ML estimates for materials that may not exist

WSi3 (space group P21/m); ML-r²SCAN; plasma frequency: 2.02 eV
TiFeIr4 (space group P2/m); ML-HSE06; predicted band gap Eg: 0.00 eV
glassy Si0.46Hf0.41Y0.13O1.178N0.505; ML-r²SCAN+rVV10 (remark: a learned potential made the glass); formation energy E_f: -2.76 eV per atom
ScAl3 on Si(110), with segregated Al; ML-r²SCAN with HSE06 band edges (remark: this method failed a lab check); Ec − EF at the interface: 0.48 eV
Ca3Ag2F8 (space group P2/m), Tl interstitial (Tl_i), in the growth environment that most promotes this defect; ML-r²SCAN with HSE06 band edges (remark: further charges may be stable); formation energy with the Fermi level at midgap: 2.47 eV
Cu2ZnSnSe4 (CZTSe) (space group I-4), H interstitial (H_i); ML-r²SCAN with HSE06 band edges (remark: further charges may be stable); (+/0) charge transition level above the VBM: 0.79 eV
NdPt2(110) [Fd-3m]/Ag2GeO3(011) [P212121] interface; ML-r²SCAN+rVV10 with HSE06 band edges (remark: this method failed a lab check; 4f levels left out); Ec − EF at the interface: -0.15 eV
Ru(0001) on SnO2(100) (rutile structure); ML-r²SCAN+rVV10 with HSE06 band edges; Ec − EF at the interface: 0.06 eV
ordered Al2Te1.5Se1.5 (space group P1); ML-r²SCAN; static εr: 8.9
interface of In0.375Al0.375Ga0.25As with Ga0.75Al0.25As, pseudomorphic on GaAs(001); ML-HSE06 + spin-orbit coupling (remark: this method failed a lab check); VBO (first layer relative to the second layer): 0.07 eV
Er2TiS5 (space group I4/mmm); ML-r²SCAN+rVV10; formation energy: -1.93 eV per atom
YMnRhGe2 (space group I-4m2); ML-r²SCAN; predicted band gap Eg: 0.00 eV
In0.125Al0.375Ga0.5N/Mg0.3125Cd0.25Zn0.4375O on Cd0.25Zn0.75O(0001); ML-HSE06 + spin-orbit coupling (remark: this method failed a lab check); VBO (first layer relative to the second layer): 0.12 eV
SrMnP2O7 (strontium manganese pyrophosphate) (space group P21/c); ML-r²SCAN+U; me*: 0.52 mₑ
(001) C12P4N12ClF31 surface (space group P1); ML-r²SCAN+rVV10; specific surface energy: 0.09 J m-2
bilayer MnSe2; ML-r²SCAN+rVV10 (remark: this method failed a lab check); reversible work of separation per unit interface area: 0.316 J m-2